lithium selenide (Li₂Se) (space group Fm3̄m, No. 225); ML-DFT-r2SCAN; E_f -1.43 eV atom⁻¹
Br₁₉Cs₁₈ (space group P1̄, No. 2); ML-r²SCAN+rVV10; E_f -1.99 eV atom⁻¹
As₄HgSi₂Zn (space group I4̄, No. 82), (001) surface plane; ML-DFT-r2SCAN; ionization potential (IP) 5.24 eV
LaLi₅Y₄ (space group P4/mmm, No. 123); ML-DFT-r2SCAN; ωp 2.66 eV
Ni₂In on GaAs (100); ML-r²SCAN with HSE06 band edges (remark: this method failed a lab check); electron Schottky barrier 0.67 eV
P63/mmc CuScO2(10-10) on P42/mnm GeO2(110); ML-r²SCAN+rVV10 (remark: this method failed a lab check); interface separation energy 1.03 J m⁻²
CaCo₄P₄Zr (space group P4/mmm, No. 123), V_{P}⁰ center, P-rich growth conditions; ML-DFT-r2SCAN; E_form 3.13 eV
CaY7Hf2GePb6As3 (space group Cm), neutral Y vacancy, Y-rich; ML-DFT-r2SCAN; E_form 3.26 eV
β-Al₀.₂₅In₀.₂₅Ga₁.₅O₃/β-(Al₀.₆₂₅Ga₀.₃₇₅)₂O₃ heterostructure, (010) orientation, at the in-plane lattice constant of β-Al₀.₅Ga₁.₅O₃; an ML model of a dielectric-dependent hybrid + SOC (remark: this method failed a lab check); valence band lineup (β-Al₀.₂₅In₀.₂₅Ga₁.₅O₃ measured from β-Al₁.₂₅Ga₀.₇₅O₃) 0.10 eV
Zr6GaBi (space group Pm-3), (100) surface; ML-DFT-r2SCAN; work function Φ 3.51 eV
Al₁₂La₇Rh (space group C2/m, No. 12); ML-DFT-r2SCAN; G-modulus 39.3 GPa
C₂SnTeTi₄ (space group P6̄m2, No. 187); ML-TASK; estimated bandgap energy 0.00 eV
ordered GaSb₀.₁₂₅P₀.₈₇₅ (space group F4̄3m, No. 216), Sb_{Ga} center; ML-DFT-HSE06 (remark: further charges may be stable); (+/0) charge transition level above the VBM 0.96 eV
amorphous Ga72La28 oxynitride with 32% N; ML-DFT-r2SCAN (remark: a learned potential made the glass); estimated energy gap including band tails 2.61 eV
KGd3O2NI3 (space group Fmmm), As on N's site; ML-DFT-HSE06 (remark: further charges may be stable); (+/0) charge transition level above the VBM 0.96 eV
cubic LuN (100) contacted by hexagonal Zr₅Si₃ (101̄0), lattice match 2; ML-r²SCAN+rVV10 with HSE06 band edges (remark: this method failed a lab check); electron Schottky barrier -0.18 eV